Properties predicted by machine learning for materials that may not exist.

[ML-r2SCAN+U] AsCoO6Ti (P-31c): effective hole mass = 3.5 m₀
[ML-HSE06 with spin-orbit coupling where it matters, averaged at 300 K] Mg6Se5S (P31m), carriers: holes: HSE06 mean hole effective mass m_h* = 1.46 m₀
[ML-DFT-r2SCAN] Cu3O6RuSr2 (C2/m): effective hole mass = 4.0 m₀
[ML-DFT-r2SCAN] Bi2Co2NbY (Pmn21): effective hole mass = 1.17 m₀
[ML-r2SCAN+rVV10] PdTe3Y2 (Pnma): effective hole mass = 0.51 m₀
[ML-r2SCAN+rVV10] Ag2K2S4Te (C222): effective hole mass = 0.82 m₀
[ML-r2SCAN+rVV10] Cs2NaScCl6 (Fm-3m): effective hole mass = 2.30 m₀
[ML-r2SCAN+rVV10] F6LiNaTi (P-31c): effective hole mass = 22.0 m₀
[ML-DFT-r2SCAN] BiBO3 (Cc): effective hole mass = 1.95 m₀
[ML-DFT-r2SCAN] H8Mg2MnY (P-3m1): effective hole mass = 2.71 m₀
[ML-DFT-r2SCAN] Ba2F2S3V (Pnma): effective hole mass = 15.6 m₀
[ML-r2SCAN+rVV10] H10O3SSi11W2 (Cm): effective hole mass = 3.11 m₀
[ML-r2SCAN+U] CoO25Ru2Sr2V8 (P1): effective hole mass = 10.5 m₀
[ML-r2SCAN+rVV10] CsBiTe2 (P63/mmc): effective hole mass = 1.30 m₀
[ML-r2SCAN+rVV10] KO2Sc (R-3m): effective hole mass = 1.76 m₀
[ML-r2SCAN+U] As2CrO6 (C2/c): effective hole mass = 7.7 m₀
[ML-r2SCAN+rVV10] Br16Hg3Tl10 (I4/m): effective hole mass = 1.89 m₀
[ML-r2SCAN+rVV10] H6N6O5Sr8 (P-1): effective hole mass = 9.3 m₀
[ML-r2SCAN+U] MnGaNbO6 (P42nm): effective hole mass = 1.92 m₀
[ML-r2SCAN+rVV10] BaLa2S4 (Cmcm): effective hole mass = 1.79 m₀
[ML-r2SCAN+rVV10] LiH2SI (Pmma): effective hole mass = 1.12 m₀
[ML-DFT-r2SCAN] CrMg3O6S3W (P63/m): effective hole mass = 3.7 m₀
[ML-DFT-r2SCAN] Mg2NNbO5Ti (P1): effective hole mass = 3.8 m₀
[ML-DFT-r2SCAN] KTa(PO4)2 (Pm): effective hole mass = 6.4 m₀